Machine-learning estimates, not calculations

A complex of substitutional N on the O sublattice and Sc substituting for In in bixbyite In2O3 was studied in surrogate HSE06, where its pair binding energy (N_O(+2) + Sc_In(0) → N_O–Sc_In(+2)) equals 0.43 eV.
P on the Si site next to interstitial Mn in 4H-SiC was studied in ML-HSE06, where its complex binding energy, P_Si(+1) + Mn_i(-1) → P_Si–Mn_i(0) equals 0.74 eV.
The first-neighbour pair formed by the Lu_Al substitutional defect and Ga on the Al sublattice in wurtzite AlN was studied in ML-HSE06, where its pair binding energy (Ga_Al(0) + Lu_Al(+1) → Ga_Al–Lu_Al(+1)) equals -0.01 eV.
As on O's site next to a vacancy of Hf in HfO2 in Pca21 was studied in ML-HSE06 (remark: shallow levels aren't counted), where its transition level for -3/-5 relative to the VBM equals 3.73 eV.
One As atom in place of a host O atom immediately neighbouring In substituting for Sn in rutile SnO2 was studied in ML-estimated HSE06, where its binding energy (positive if they attract) (As_O(0) + In_Sn(-1) → As_O–In_Sn(-1)) equals 0.24 eV.
Within ML-HSE06, N on P's site next to interstitial Ni in zinc-blende InP in F-43m (remark: shallow levels aren't counted) is found to have a transition level above valence band (+1/0) of 0.31 eV.
Within surrogate HSE06, Na on the B sublattice paired with substitutional Mn on the B site at nearest-neighbour distance in cubic BAs in F-43m (remark: shallow levels aren't counted) is found to have a -1/-2 ionization level above the VBM of 1.19 eV.
Within ML-HSE06, a nearest-neighbor pair of a Mn interstitial and a Cl_i interstitial in silicon (remark: shallow levels aren't counted) is found to have a +2/+1 charge-state transition energy above the VBM of 0.51 eV.
Within surrogate r2SCAN, tantalum migration by the interstitial mechanism in Al2O3 in R-3c (corundum, charge +1) is found to have a long-range migration barrier of 2.7 eV.
Within ML-predicted HSE06, a nearest-neighbor pair of tellurium substituting for oxygen and gallium in place of one titanium atom in anatase (TiO2) (remark: shallow levels aren't counted) is found to have an energy of the +1/-1 transition below the conduction band bottom of 1.48 eV.
A nearest-neighbor pair of a nitrogen interstitial and an Y_Si substitution in β-Si3N4 was studied in surrogate HSE06, where its binding energy (attraction positive) for Y_Si(0) + N_i(+1) → Y_Si–N_i(+1) equals 1.46 eV.
Zr on the B sublattice as a nearest neighbour of a single Al atom replacing B in hexagonal BN was studied in ML-predicted HSE06 (remark: shallow levels aren't counted), where its +1/0 charge-state transition energy above the VBM equals 3.5 eV.
Within surrogate HSE06, iron at a zirconium site next to scandium replacing a zirconium atom in monoclinic ZrO2 in P21/c (remark: shallow levels aren't counted) is found to have a thermodynamic charge transition level (-1/-2) from the valence band of 1.49 eV.
Vacancy-mediated Ca_Al (V_Al partner) [-4] in AlAs in F-43m (zinc-blende) was studied in estimated r2SCAN, where its kinetic barrier to long-range diffusion equals 2.2 eV.
Be at a Si site paired with Cd on the Si site in SiGe, ordered as zinc blende (the real alloy is random) was studied in estimated HSE06 (remark: shallow levels aren't counted), where its -1/-2 thermodynamic level (from VBM) equals 0.23 eV.
Within ML-HSE06, the Hf_Zn substitutional defect adjacent to the V_O defect in wurtzite ZnO is found to have a binding energy (positive if they attract) (Hf_Zn(+2) + v_O(+2) → Hf_Zn–v_O(+4)) of -1.88 eV.
The nearest-neighbour pair of the K-on-Ga substitution and the Al_Ga substitutional defect in monoclinic Ga2O3 was studied in ML-HSE06, where its Fermi-level-dependent binding energy at the conduction band's bottom equals 0.11 eV.
Within surrogate HSE06, interstitial Na beside an extra, interstitial Cr atom in 2H-WSe2 in P63/mmc (remark: shallow levels aren't counted) is found to have a transition level above valence band (+2/+1) of 0.87 eV.
Within ML-estimated r2SCAN, interstitial Re diffusion in Ge in Fd-3m (diamond-cubic, charge 0) is found to have a long-range migration barrier of 0.86 eV.
Substitutional Br on the O sublattice diffusing with a O vacancy [+1] in hafnon, HfSiO4 was studied in ML-predicted r2SCAN, where its diffusion barrier equals 4.08 eV.
Within estimated HSE06, a Mg atom occupying a Ge site paired with a H interstitial in quartz-type GeO2 is found to have a binding energy (positive if they attract) (Mg_Ge(-2) + H_i(+1) → Mg_Ge–H_i(-1)) of 2.45 eV.
Within surrogate r2SCAN, interstitial Sb atoms, q = 0 in ZnSe in F-43m (zinc-blende) is found to have an activation energy for migration of 0.58 eV.
The 1NN complex of Hf substituting for Al with Zn substituting for La in rhombohedral perovskite LaAlO3 was studied in estimated HSE06, where its fixed-charge binding energy (q = +2) equals 0.3 eV.
Within surrogate HSE06, a nearest-neighbor pair of a S_Zn substitution and a niobium atom occupying a zinc site in zinc-blende ZnS is found to have a binding energy associated with Nb_Zn(+1) + S_Zn(-2) → Nb_Zn–S_Zn(-1) of 1.32 eV.
A nearest-neighbor pair of sulfur at an oxygen site and an In_Mg substitution in rock-salt MgO was studied in estimated HSE06, where its binding energy with pair and constituents neutral equals 0.29 eV.
Within ML-estimated HSE06, the nearest-neighbour configuration of Li substituting for In and the Si-on-In substitution in CuAu-I ordered InGaAs2 in P-4m2 (an ordered alloy) is found to have an energy lowering upon pairing, Li_In(-2) + Si_In(+1) → Li_In–Si_In(-1) of 0.56 eV.
Within ML-estimated HSE06, F on the O sublattice next to the Fe_i defect in ceria (CeO2) in Fm-3m (remark: shallow levels aren't counted) is found to have a +3/+2 ionization level above the VBM of 2.17 eV.
A nearest-neighbor pair of antimony substituting for gallium and arsenic replacing a nitrogen atom in wurtzite GaN was studied in ML-estimated HSE06, where its E_B (neutral) equals 0.01 eV.
A vanadium interstitial paired with a H interstitial in C in No. 227 was studied in ML-hybrid DFT (HSE06) (remark: shallow levels aren't counted), where its (0/−) defect level above the top of the valence band equals 5.25 eV.
Within surrogate r2SCAN, germanium migration by the interstitial mechanism in GaAs in F-43m (zinc-blende, charge +1) is found to have a migration barrier of 0.82 eV.
Within ML-HSE06, a complex of a N atom occupying an O site and Y substituting for Be in wurtzite BeO in P63mc is found to have a binding energy with the Fermi level at mid-gap of 1.18 eV.
Within ML-r2SCAN, Zn on the N site paired with a N vacancy in TaN (WC-type) is found to have a migration energy of 4.28 eV.